Machine-learning estimates for known or invented materials (not simulated directly)

When a-Sb33Ge23Te44 is calculated with ML-r2SCAN with HSE06's shift (remark: a learned potential made the glass; this method failed a lab check), the predicted Tauc bandgap E_g is 0.4 eV.
We ran ML-HSE06 on a (10-12) slab of calcium magnesium nitride (CaMg2N2) (P-3m1) (from the bulk band edges) and found that its IP is 3.7 eV.
We ran ML-r2SCAN+rVV10 on a-Si0.89Al0.11O0.481N0.976 (remark: a learned potential made the glass) and found that its formation energy per atom is -1.6 eV atom⁻¹.
When amorphous W22Se52Nb26 is calculated with ML-r2SCAN+rVV10 (remark: a learned potential made the glass), the formation energy per atom is -0.5 eV atom⁻¹.
When Re3VLi2Se4F7 (C2/m) is calculated with ML-r2SCAN+rVV10, the elastic shear modulus is 26 GPa.
When In6Te4S3BrCl3 (Cm) is calculated with ML-HSE06, the predicted bandgap energy is 1.9 eV.
We ran an ML model of a dielectric-dependent hybrid with spin–orbit coupling on the interface of β-Al0.75In0.25GaO3 with β-Al0.5In0.25Ga1.25O3 grown on β-Al1.25In0.25Ga0.5O3(001) (remark: this method failed a lab check) and found that its valence band offset (β-Al0.75In0.25GaO3 relative to β-Al0.5In0.25Ga1.25O3) is -0.1 eV.
We ran ML-r2SCAN on Ti2NiGeSi (Pmn21) and found that its E_form is -0.7 eV atom⁻¹.
When Cu3Au(111) on Ta2O5(100) (B-type pentoxide structure) is calculated with ML-r2SCAN+rVV10 with HSE06 band edges, the Schottky barrier Φ_n is 0.6 eV.
We ran ML-r2SCAN+rVV10 with HSE06 band edges on orthorhombic SrV2O6 (001) covered by β′-TaRu (111) (remark: this method failed a lab check) and found that its Schottky barrier Φ_n is 0.5 eV.
We ran ML-r2SCAN on a dilute Zn impurity in face-centered cubic elemental ruthenium and found that its solution energy relative to the elemental solute is 0.2 eV.
We ran ML-r2SCAN on a-Si0.71Ti0.29O1.063N0.624 (remark: a learned potential made the glass) and found that its formation energy per atom is -2.2 eV atom⁻¹.
We ran ML-r2SCAN with HSE06 band edges on Al replacing Zn in zinc(II) sulfide (ZnS) (P6_3mc) (in the growth that favours it most) (remark: further charges may be stable) and found that its formation energy (E_F = E_g/2) is -0.3 eV.
When one arsenic and one tantalum atom with their lattice sites swapped in TaLi8As7O24 (R3) (charge: 0) is calculated with ML-r2SCAN, the close anti-site pair energy is 0.0 eV.
When rock-salt MgO (100) covered by orthorhombic Ru2Si (010) is calculated with ML-r2SCAN+rVV10 (remark: this method failed a lab check), the work of separation is 0.8 J/m².
When the interface of LaGaO3 with KSbO3 grown on LSAT(001) is calculated with an ML model of a dielectric-dependent hybrid with spin–orbit coupling (remark: this method failed a lab check), the valence band offset (LaGaO3 relative to KSbO3) is 0.4 eV.
We ran ML-r2SCAN on OB6C (Amm2) and found that its conduction-band effective mass is 0.5 m_0.
When a (011) slab of RuTaZr2 (Imm2) is calculated with ML-r2SCAN, the E_surf is 2.2 J/m².
We ran ML-r2SCAN+rVV10 with HSE06 band edges on the cubic GaN (100)/MoSi2-type OsAl2 (001) heterojunction, fit 2 and found that its valence band offset (GaN relative to OsAl2) is -1.5 eV.
When ScIn3 on BP(001) is calculated with ML-r2SCAN, the interface energy E_int is 0.8 J/m².
When SnGaCu (R-3m) is calculated with ML-HSE06, the predicted bandgap energy is 0.0 eV.
When Ru2TlLa2 (P4/mbm) is calculated with ML-r2SCAN, the E_form is -0.2 eV atom⁻¹.
We ran ML-r2SCAN on the (110) surface of GaRh2 (P4/mmm) and found that its vacuum work function is 4.7 eV.
We ran ML-r2SCAN on the (001) surface of NaAsTeO5 (P-1) (from the bulk band edges) and found that its IP is 6.6 eV.
When the (201) surface of BYAl2S6 (Pmc21) is calculated with ML-r2SCAN, the E_surf is 0.5 J/m².
When monolayer WSi2N4 on Au(100) is calculated with ML-r2SCAN+rVV10, the ideal work of separation (unrelaxed) is 0.5 J/m².
We ran ML-r2SCAN+U on SnMn7O12 (Pa-3) and found that its bulk modulus B_0 is 184 GPa.
We ran ML-r2SCAN on VPd2 on Si(110), with segregated Er and found that its interface energy E_int is -1.0 J/m².
We ran ML-r2SCAN on one tantalum and one sulfur atom with their lattice sites swapped in Ta2S3 (P2_1/m) (charge: 0) and found that its close anti-site pair energy is 7.0 eV.
When ordered MgSn0.5Si0.5As2 (I-4) is calculated with ML-r2SCAN+rVV10, the predicted bandgap energy is 1.5 eV.
When the (10-10) surface of BaZn2F6 (P-31m) (from the bulk band edges) is calculated with ML-HSE06, the IP is 9.0 eV.
We ran ML-HSE06 on BiIn2BO6 (C222) and found that its predicted bandgap energy is 3.8 eV.